Estimates, from a fitted model

# ML-estimated incompressibility [GPa]; ML-estimated modulus of rigidity [gigapascals]; ML-estimated Debye temperature [kelvin]
Ba₂.₂₅Ca₀.₇₅NbMoO₈.₅: 80, 46, 364
CoSrN₂O₇: 42, 18, 313
WBr₂O₂ (No. 9): 27, 16, 183
cesium bromide (CsBr₃): 7.3, 3.8, 98.6
intermetallic Ca₀.₇Yb₀.₃: 18, 9, 173
Mo₅O₂₃Rb₆V₂: 30, 14, 252
K2Hf(PO4)2: 52, 34, 402
Ge₀.₄O₄Pr₂Si₀.₆Te: 100, 46, 330
scandium mercury selenide (Sc₂Hg₂Se₅): 48, 19, 174
LiTa₃Si₂Sn₂O₁₆: 140, 72, 485
platinum tungsten carbide (PtW₂C): 350, 140, 351
iridium cobalt telluride (Ir₀.₉₂Co₀.₀₈Te₂): 100, 43, 225
CrSI: 19, 17, 219
manganese nitride (Mn₂N): 140, 90, 493
intermetallic Ca₃Bi: 31, 21, 224
ZrAl2O5: 180, 100, 710
scandium zirconium fluoride (Sc₀.₅Zr₀.₇F₃.₃): 58, 33, 368
Fe₁.₄Mg₀.₆SiO₄: 140, 61, 577
BiPF₈: 23, 14, 234
LiMn3CuH24Se24N4: 18, 8.0, 195
lithium palladium silicide (LiPd₃Si₂): 150, 47, 308
Nb2Tl3S11: 24, 12, 175
C₄N: 56, 48, 639
Rh0.08Pb0.92: 42, 11, 104